Crystal  Symmetry  Case  Functional  Percentage of the inverse lifetime of heat-carrying phonons due to four-phonon collisions
AlCl2  C2/m  at 300 K  ML-DFT (r2SCAN)  20.9
CaSbF7  P-1  T = 300 K  ML-DFT (r2SCAN)  26.2